crystal; symmetry; system; method; valence band maximum below the vacuum level [eV]
orthorhombic Ru₂Si₃; -; (010) slab, from the bulk band edges; ML-DFT-HSE06; 4.90
RaCuFeF7; C2; (100) surface, from the bulk band edges; ML-DFT-HSE06; 8.91
rhombohedral GeSb₂Se₄; R3̄m; (0001) slab, from the bulk band edges; ML-DFT-HSE06; 5.12
monoclinic Be₂GeSiBN₅; C2; (001) slab, from the bulk band edges; ML-DFT-HSE06; 6.99
KCuHfS3; Cmcm; (061) surface, from the bulk band edges; ML-DFT-HSE06; 4.98
tetragonal SrLi₂P₄O₁₂; P4/nbm; (110) slab, from the bulk band edges; ML-DFT-HSE06; 8.13
triclinic C₁₂H₁₀K₃N₂Sb; P1̄; (001) slab, from the bulk band edges; ML-DFT-HSE06; 4.73
orthorhombic HfTiO₄; Cmmm; (100) slab, from the bulk band edges; ML-DFT-r2SCAN; 7.60
SrTiTeO6; P-31c; (10-12) surface, from the bulk band edges; ML-DFT-r2SCAN; 7.65
La3NiSiS7; P63; (11-20) surface, from the bulk band edges; ML-DFT-HSE06; 4.13
tetragonal FrCuCoS₂; I4̄m2; (332) slab, from the bulk band edges; ML-DFT-HSE06; 4.62
Ti3In3Ni2Sb6O21; P21/c; (100) surface, from the bulk band edges; ML-DFT-HSE06; 5.84
monoclinic CuAlS₂; Cm; (112̄) slab, from the bulk band edges; ML-DFT-r2SCAN; 5.32
hexagonal Sr₇H₁₂Br₂; P6̄; (0001) slab, from the bulk band edges; ML-DFT-HSE06; 5.94
orthorhombic Al₂Te₂Se; Imm2; (010) slab, from the bulk band edges; ML-r2SCAN+rVV10; 6.10
tetragonal Zn₃P₂S₈; I4̄m2; (114) slab, from the bulk band edges; ML-DFT-r2SCAN; 6.40